Formula  Space group  System  Method  Remark  Result
SnMgK2Cl6  Fm-3m, No. 225  -  ML-HSE06  -  predicted electronic band gap 3.95 eV
NbCr2/β-Ga2O3(100) stack  -  -  ML-r²SCAN  -  interfacial energy -0.61 J m⁻²
AlMg3N3  P4/mmm, No. 123  temperature: 300  ML-r²SCAN  -  isotopically pure average lattice thermal conductivity at room temperature (r2SCAN, BTE) 15.0 W m⁻¹ K⁻¹
amorphous Al83Pb17 oxynitride with 35% N  -  -  ML-r2SCAN+rVV10  a learned potential made the glass  formation energy per atom (E_form) -2.28 eV atom⁻¹
AgCrMnSc  P4/mmm, No. 123  -  ML-r²SCAN  -  predicted electronic band gap 0.00 eV
Fe5In6Mn3O21  Ibca, No. 73  -  ML-r²SCAN  -  bulk modulus B_0 181 GPa
PtCs2Se2  Immm, No. 71  -  ML-r2SCAN+rVV10  -  shear elastic modulus 16.4 GPa
La2Ge4CN6  Pnma, No. 62  -  ML-HSE06  -  high-frequency dielectric constant ε_∞ 5.85
K(110)/LaOBr(001) interface  -  -  ML-r2SCAN+rVV10 with HSE06 band edges  -  barrier height Φ_Bn 0.28 eV
crystalline Ni3Tc gate electrode on a-HfO2, with 2 interfacial O atoms per nm²  -  -  ML-r²SCAN  a learned potential made the glass  unrelaxed work of separation 2.24 J m⁻²
Zn2CaO3  Cc, No. 9  -  ML-r²SCAN  -  ion-clamped dielectric constant (r²SCAN) 3.79
Rh2ScSb  P4/mmm, No. 123  (001)-oriented surface  ML-r²SCAN  -  H adsorption energy (r2SCAN) -0.38 eV